# Values estimated by a neural network for real and hypothetical materials (not simulated directly)

ML-GGA-PBEsol run on CeCu7NiGe14As22 in F-43m finished: bulk modulus B0 = 74 GPa
ML-r2SCAN meta-GGA run on glassy 65.2SiO2–22.5TiO2–6.2Al2O3–6.2B2O3 (mol%) (remark: a learned potential made the glass) finished: total dielectric constant (electronic + ionic) = 5.5
an ML model of a dielectric-dependent hybrid with spin–orbit coupling run on Ba0.5Ca0.5HfO3/PbSnO3 on PbZr0.25Hf0.75O3(001) (remark: this method failed a lab check) finished: valence band offset of Ba0.5Ca0.5HfO3 with respect to PbSnO3 = -0.9 eV
ML-r2SCAN meta-GGA run on Sr2Ir4InSb3 in P-4m2 finished: plasma energy ħω_p = 3.5 eV
ML-r2SCAN meta-GGA run on ZrNi3PC in R-3 finished: intrinsic resistivity at 300 K = 71 μΩ cm
ML-r2SCAN+rVV10 run on BiOBr(001) grown on Cs2S(100) (remark: this method failed a lab check) finished: ideal work of separation = 0.2 J/m2
ML-HSE06 hybrid DFT run on GeTa2O7 in Pnna finished: clamped-ion dielectric permittivity ε(∞) = 4.2
ML-r2SCAN meta-GGA run on Th2Si6B12Pt in P-31m finished: enthalpy of formation = -0.3 eV atom⁻¹
ML-r2SCAN+D4 run on InTeI in Pmmn, (001) face finished: surface energy = 0.1 J/m2
an ML model of a dielectric-dependent hybrid with spin–orbit coupling run on Na0.5K0.5TaO3–Ca0.5Ba0.5TiO3 heterointerface, strained to LaScO3 (001) (remark: this method failed a lab check) finished: valence band offset of K0.5Na0.5TaO3 with respect to Ba0.5Ca0.5TiO3 = -0.3 eV
an ML model of a dielectric-dependent hybrid with spin–orbit coupling run on YInO3–SrTiO3 heterointerface, strained to YAl0.25Lu0.75O3 (001) (remark: this method failed a lab check) finished: conduction band offset of SrTiO3 with respect to YInO3 = -1.3 eV
ML-HSE06 hybrid DFT run on CsB12N12(N3) in P1, N-on-Cs antisite defect (N_Cs) (remark: further charges may be stable) finished: (0/−) thermodynamic transition level above the valence band edge = 2.5 eV
ML-r2SCAN meta-GGA run on Ra3Sr2Ge2N6 in C2/c finished: clamped-ion dielectric permittivity ε(∞) = 5.8
ML-r2SCAN+rVV10 run on 2L-V2AgF12 (remark: this method failed a lab check) finished: W_sep = 0.26 J/m2
ML-r2SCAN+rVV10 run on monolayer ZrS3 on Re(0001) finished: rigid work of separation = 3.4 J/m2
an ML model of a dielectric-dependent hybrid with spin–orbit coupling run on SrSnO3/K0.5Na0.5TaO3 on SrTiO3(001) (remark: this method failed a lab check) finished: valence band offset of SrSnO3 with respect to K0.5Na0.5TaO3 = -0.4 eV